Output of a DFT surrogate for known or invented materials (not simulated directly):

Calculations on a NiAs₂ contact to AlGaAs₂(001) with ML-DFT-r2SCAN yield an interface energy of 1.07 J/m².
Calculations on Pb3Cu on amorphous SiO2 with ML-DFT-r2SCAN (remark: a learned potential made the glass) yield a unrelaxed work of separation of 0.04 J/m².
With ML-DFT-r2SCAN, we obtain for BaSrCaMg (space group P4mm) a shear modulus of 8.6 GPa.
Calculations on amorphous silicon lanthanum oxynitride (Si₀.₈₄La₀.₁₆O₁.₃₂₆N₀.₃₉₆) with ML-DFT-HSE06 (remark: a learned potential made the glass) yield a predicted gap with tail states of 4.63 eV.
With ML-r²SCAN+rVV10, we obtain for a-Zr₀.₆₈Y₀.₃₂Ox (remark: a learned potential made the glass) a density of 5.42 g/cm³.
Calculations on Ca2LaSnBi9S19 (space group C2/m) with ML-r²SCAN+rVV10 yield a predicted band gap of 1.10 eV.
With ML-DFT-r2SCAN, we obtain for TbPdGa₅ intermetallic (space group P4/mmm) a shear modulus of 43.8 GPa.
With an ML model of a dielectric-dependent hybrid + spin-orbit coupling, we obtain for the β-(Al₀.₇₅In₀.₂₅)₂O₃/β-(Al₀.₂₅Ga₀.₇₅)₂O₃ heterojunction, coherently strained to (001)-oriented β-Al₀.₇₅In₀.₂₅GaO₃ (remark: this method failed a lab check) an electron barrier from the first layer into the second of -0.42 eV.
With ML-r²SCAN+rVV10, we obtain for the (111̄) facet of yttrium silver bromide YAgBr₄ (space group C2/m) a surface energy of 0.21 J/m².
Calculations on amorphous As5Se56S39 with ML-r²SCAN with HSE06's shift (remark: a learned potential made the glass; this method failed a lab check) yield a predicted Tauc gap of 1.74 eV.
Calculations on the strontium platinum antimonide SrPt₅Sb₂ (space group Immm) with ML-DFT-r2SCAN yield an energy of formation of -0.54 eV per atom.
Calculations on the (10-13) surface of InHfS2 (space group P63/mmc) with ML-DFT-r2SCAN yield a work function of 4.11 eV.